At the ML-r2SCAN with HSE06 band edges level, manganese replacing sodium in Na3TaO4 (C2/c) (remark: further charges may be stable) shows a (0/+) donor level below the conduction band of 1.3 eV.
At the ML-r2SCAN with HSE06 band edges level, a tin vacancy in IrSn7O16 (Immm) (remark: further charges may be stable) shows a (0/+) donor level below the conduction band of 1.4 eV.
At the ML-DFT-HSE06 level, vanadium replacing tin in Cu2CdSnSe2S2 (Fmm2) (remark: further charges may be stable) shows a (0/+) donor level below the conduction band of 0.7 eV.
According to ML-DFT-HSE06, Nd on Cd's site in CdNb2O6 (C2/m) (remark: further charges may be stable; 4f levels left out) has a (0/+) donor level below the conduction band of 0.6 eV.
At the ML-DFT-HSE06 level, Mg on Cu's site in CuGa3As2Se2 (P-4m2) (remark: further charges may be stable) shows a (0/+) donor level below the conduction band of 0.0 eV.
According to ML-r2SCAN with HSE06 band edges, lanthanum replacing barium in BaF2 (Pnma) (remark: further charges may be stable) has a (0/+) donor level below the conduction band of 1.1 eV.
At the ML-r2SCAN+rVV10 with HSE06 band edges level, Y on Cd's site in CdZnTe2 (P3m1) (remark: further charges may be stable) shows a (0/+) donor level below the conduction band of 0.0 eV.
At the ML-DD-RSH-CAM level, As on Se's site in SrSe (Fm-3m) (remark: further charges may be stable) shows a (0/+) donor level below the conduction band of 2.9 eV.
According to ML-r2SCAN with HSE06 band edges, In on Zn's site in Zn3InFeO6 (R3m) (remark: further charges may be stable) has a (0/+) donor level below the conduction band of 0.1 eV.
According to ML-DFT-HSE06, Cl on O's site in Zr3PbO8 (I-42m) (remark: further charges may be stable) has a (0/+) donor level below the conduction band of 0.5 eV.
At the ML-DFT-HSE06 level, tellurium on the manganese site in Mn4Zn7HgTe12 (R3m) (remark: further charges may be stable) shows a (0/+) donor level below the conduction band of 1.4 eV.
At the ML-r2SCAN with HSE06 band edges level, aluminum replacing zinc in ordered ZnSe0.25S0.75 (P-43m) (remark: further charges may be stable) shows a (0/+) donor level below the conduction band of 0.0 eV.
According to ML-r2SCAN with HSE06 band edges, holmium replacing scandium in ordered Sc0.25Ga0.75N (Cm) (remark: further charges may be stable; 4f levels left out) has a (0/+) donor level below the conduction band of 3.2 eV.
According to ML-DD-RSH-CAM, manganese replacing indium in ordered Ga0.5In0.5As (P-4m2) (remark: further charges may be stable) has a (0/+) donor level below the conduction band of 0.8 eV.
According to ML-DFT-HSE06, strontium replacing lithium in Li2In2SeS3 (C2) (remark: further charges may be stable) has a (0/+) donor level below the conduction band of 0.1 eV.
According to ML-DFT-HSE06, V on In's site in In4Sn3O12 (P1) (remark: further charges may be stable) has a (0/+) donor level below the conduction band of 0.6 eV.
According to ML-r2SCAN+rVV10 with HSE06 band edges, oxygen replacing bismuth in Ba2MgBiSb (Cmc2_1) (remark: further charges may be stable) has a (0/+) donor level below the conduction band of 0.3 eV.
According to ML-r2SCAN+rVV10 with HSE06 band edges, aluminum replacing magnesium in ordered Mg0.75Cd0.25Se (P-43m) (remark: further charges may be stable) has a (0/+) donor level below the conduction band of 0.0 eV.
At the ML-DFT-HSE06 level, bromine replacing selenium in PtGeSe (Pca2_1) (remark: further charges may be stable) shows a (0/+) donor level below the conduction band of 0.0 eV.
According to ML-r2SCAN with HSE06 band edges, fluorine replacing sulfur in ZnS (F-43m) (remark: further charges may be stable) has a (0/+) donor level below the conduction band of 0.6 eV.
At the ML-r2SCAN with HSE06 band edges level, phosphorus replacing silicon in SiS2 (P2_1/c) (remark: further charges may be stable) shows a (0/+) donor level below the conduction band of 1.5 eV.
According to ML-r2SCAN with HSE06 band edges, yttrium on the zinc site in YZnPO (P4/nmm) (remark: further charges may be stable) has a (0/+) donor level below the conduction band of 0.3 eV.
At the ML-DFT-HSE06 level, samarium replacing strontium in Li4SrP2 (R-3m) (remark: further charges may be stable; 4f levels left out) shows a (0/+) donor level below the conduction band of 0.0 eV.
At the ML-DD-RSH-CAM level, an antimony vacancy in K3Sb (Fm-3m) (remark: further charges may be stable) shows a (0/+) donor level below the conduction band of 0.1 eV.
According to ML-r2SCAN with HSE06 band edges, N on O's site in Ca2MgGe2O7 (P-421m) (remark: further charges may be stable) has a (0/+) donor level below the conduction band of 4.4 eV.
At the ML-DD-RSH-CAM level, interstitial H in MgF2 (Pbcn) (remark: further charges may be stable) shows a (0/+) donor level below the conduction band of 3.7 eV.
At the ML-DFT-HSE06 level, yttrium replacing cadmium in Cu2CdSiS4 (Pmn2_1) (remark: further charges may be stable) shows a (0/+) donor level below the conduction band of 0.1 eV.
According to ML-r2SCAN with HSE06 band edges, antimony replacing tin in Cu2HgSnS4 (I-42m) (remark: further charges may be stable) has a (0/+) donor level below the conduction band of 0.0 eV.
At the ML-DFT-HSE06 level, silicon replacing gallium in Ga2GeSe (I-42d) (remark: further charges may be stable) shows a (0/+) donor level below the conduction band of 0.0 eV.
At the ML-DD-RSH-CAM level, an interstitial hydrogen atom in LaVO4 (I4_1/amd) (remark: further charges may be stable) shows a (0/+) donor level below the conduction band of 1.6 eV.
According to ML-r2SCAN+rVV10 with HSE06 band edges, H vacancy in C15H18V2O2S (P-1) (remark: further charges may be stable) has a (0/+) donor level below the conduction band of 2.8 eV.
According to ML-DFT-HSE06, vanadium replacing silicon in BaSi(PO4)2 (C2/m) (remark: further charges may be stable) has a (0/+) donor level below the conduction band of 5.6 eV.